Hf4BiMo6WO30 (P1)
functional: ML-r2SCAN+U
volume scaling exponent of the magnetic moment: -0.02

Sc6RuBi2 (No. 189)
functional: ML-r2SCAN
volume scaling exponent of the magnetic moment: 1.38

Co4RhAl5 (No. 152)
functional: ML-r2SCAN
volume scaling exponent of the magnetic moment: 4.28

MgMn6Ge6 (P6/mmm)
functional: ML-r2SCAN
volume scaling exponent of the magnetic moment: 1.10

MnPd2Au (P4/mmm)
functional: ML-r2SCAN
volume scaling exponent of the magnetic moment: 0.20

NaPd3V4O12 (No. 204)
functional: ML-r2SCAN
volume scaling exponent of the magnetic moment: 1.24

La3Fe2RhGe3 (No. 38)
functional: ML-r2SCAN
volume scaling exponent of the magnetic moment: 0.67

Zr3Ni4As4 (No. 6)
functional: ML-r2SCAN
volume scaling exponent of the magnetic moment: 3.83

MnBe12In2Mo4 (No. 10)
functional: ML-r2SCAN
volume scaling exponent of the magnetic moment: 1.27

Ba3InFe4Mo2As16 (P1)
functional: ML-r2SCAN
volume scaling exponent of the magnetic moment: 2.21

Mn6CN (R-3)
functional: ML-r2SCAN
volume scaling exponent of the magnetic moment: 1.00

TiNi3 (No. 221)
functional: ML-r2SCAN
volume scaling exponent of the magnetic moment: 5.00

Ti4Cr6Ag10B6Ir5C4 (No. 115)
functional: ML-r2SCAN
volume scaling exponent of the magnetic moment: 1.42

Zn2LiRuP2 (No. 72)
functional: ML-r2SCAN
volume scaling exponent of the magnetic moment: 2.77

Ra2MnSe2F2 (No. 115)
functional: ML-r2SCAN+rVV10
volume scaling exponent of the magnetic moment: 0.13